ML-r2SCAN+rVV10 with HSE06 band edges predicts that Tl(0001) in contact with PbO(001) (litharge type) has a φ$_{Bn}$ of 0.6 eV.
ML-r2SCAN+rVV10 gives the (001) face of Ce1 Hg1 Rb1 Se3 (space group No. 63) a surface formation energy of 0.4 J/m2.
ML-r2SCAN+rVV10 predicts that Cu1 N1 O6 W1 (space group No. 189) has a plasma energy of 0.8 eV.
ML-r2SCAN+rVV10 with HSE06 band edges predicts that 1L-PdS$_2$ in contact with NbN(100) (remark: this method failed a lab check) has a φ$_{Bn}$ of 0.8 eV.
ML-DFT (r2SCAN) gives the (100) face of Cd1 Mg2 S3 (space group No. 36) an ionization energy of 6.8 eV.
ML-r2SCAN+rVV10 gives 1L-SnSe$_2$ in contact with Mg(0001) an unrelaxed work of adhesion of 6.5 J/m2.
ML-r2SCAN+rVV10 gives amorphous Si-B-O-N (cation ratio Si:B = 97:3, N/(N+O) = 0.79) (remark: a learned potential made the glass) a modulus of elasticity in tension of 225 GPa.
ML-r2SCAN with hybrid band edges predicts that the interface between a-Sn$_{0.8}$Al$_{0.2}$O$_{1.9}$ and GaN (remark: a learned potential made the glass; this method failed a lab check) has a conduction band offset (CBO, the insulator relative to the semiconductor) of -0.8 eV.
ML-hybrid DFT (HSE06) predicts that Br3 Cl3 O1 Rb8 (space group No. 166) has a predicted bandgap of 2.7 eV.
ML-r2SCAN+rVV10 gives Ti–C glass (77 at.% Ti and 23 at.% C, 2.414 g/cm3) (remark: a learned potential made the glass) a modulus of elasticity in tension of 153 GPa.
ML-hybrid DFT (HSE06) gives amorphous GaTe (atomic ratio Ga:Te = 25:75) (remark: a learned potential made the glass) a predicted E$_g$ (without band tails) of 1.3 eV.
ML-r2SCAN+rVV10 gives C$_{13}$H$_{14}$O$_3$ (space group No. 2) a predicted bandgap of 3.1 eV.
ML-DFT (r2SCAN) gives a neutral O vacancy defect in Mo7 N8 O4 Ti1 Zr3 (space group No. 12) (μ_O at the O-rich limit) a formation energy of 4.5 eV.
ML-r2SCAN+rVV10 with HSE06 band edges predicts that a native Cd interstitial in Cd3 Se4 Zn1 (space group No. 215) (growth conditions giving the lowest defect formation energy) (remark: further charges may be stable) has a ΔH$_f$ (E$_F$ = E$_{VBM}$ + E$_g$/2) of 0.8 eV.
ML-r2SCAN+rVV10 predicts that a neutral Se vacancy defect in Ge1 Se3 Te3 Y8 (space group No. 166) (μ_Se at the Se-rich limit) has a formation energy of 4.8 eV.
ML-r2SCAN with HSE06's shift predicts that amorphous SiCaTaBO$_x$ (Si:Ca:Ta:B = 46:30:15:9) (remark: a learned potential made the glass; this method failed a lab check) has a predicted Tauc bandgap E$_g$ of 5.5 eV.